Estimated by a model fitted to DFT

At the ML-estimated r2SCAN+rVV10 level, Fm-3m Na2Se(110) on I-42m Cu2HgSiTe4(110) shows a work of separation of 0.7 J m⁻². According to ML-estimated r2SCAN+rVV10, silver(111) (Fm-3m) on a zinc monoarsenide (100) (Pbca) substrate (remark: this method failed a lab check: work of separation) has a work of separation of 1.1 J m⁻². At the ML-estimated r2SCAN+rVV10 level, HoTl(100) (Pm-3m) on a tungsten carbide (10-10) (P-6m2) substrate shows a work of separation of 4 J m⁻². At the ML-estimated r2SCAN+rVV10 level, lead(100) (Fm-3m) on an Ir3Si(001) (I4/mcm) substrate shows a work of separation of 2.8 J m⁻². According to ML-estimated r2SCAN+rVV10, copper antimony disulfide (001) (Pnma) on a zinc sulfide (10-10) (P6_3mc) [4H polytype] substrate has a work of separation of 0.6 J m⁻². According to ML-estimated r2SCAN+rVV10, I4/mmm Rb2HgO2(001) on P-4m2 AlInAs2(100) [zincblende (110)] has a work of separation of 0.3 J m⁻². According to ML-estimated r2SCAN+rVV10, NbRh3(110) (Pm-3m) on an AgScO2(01-12) (R-3m) substrate (remark: this method failed a lab check: work of separation) has a work of separation of 2.1 J m⁻². At the ML-estimated r2SCAN+rVV10 level, P63mc CdS(10-10) on R-3m SmSI(0001) shows a work of separation of 0.2 J m⁻². At the ML-estimated r2SCAN+rVV10 level, Fd-3m ScNi2(110) on P42/mnm TaO2(100) shows a work of separation of 2.3 J m⁻². According to ML-estimated r2SCAN+rVV10, tungsten disilicide (001) (I4/mmm) on a Sb2Te(0001) (P-3m1) substrate has a work of separation of 1 J m⁻². At the ML-estimated r2SCAN+rVV10 level, PrHg(111) (Pm-3m) on a silver metasilicate (001) (P2_12_12_1) substrate (remark: this method failed a lab check: work of separation) shows a work of separation of 2.8 J m⁻². At the ML-estimated r2SCAN+rVV10 level, magnesium tungstate (−111) covered by barium(110) (remark: this method failed a lab check: a work of adhesion's change between two substrates) shows a work of separation of 1.3 J m⁻².